Surrogate-model predictions

formula & symmetry & case & functional & remark & ε(-1/-3) − E$_v$ [eV] \\
\hline
hafnium(IV) oxide & Pca2$_1$ & pair made of Ni at an interstitial site and a substitutional N impurity at the O site & ML-predicted HSE & shallow levels aren't counted & 5.58 \\